Estimated by a model fitted to DFT

| Crystal | Functional | Work of interfacial separation [J/m^2] |
|---|---|---|
| TaN (10-11) (P-6m2)/CoGe2 (110) junction | ML-estimated r2SCAN+rVV10 | 3.8 |
| Immm LiC(011) on F-43m ScNiSb(110) | ML-estimated r2SCAN+rVV10 | 1.04 |
| P63/mmc Tm(10-11) on P-3m1 Ta2C(0001) | ML-estimated r2SCAN+rVV10 | 3.48 |
| Ra (110)/Nb3Au (100) junction | ML-estimated r2SCAN+rVV10 | 1.83 |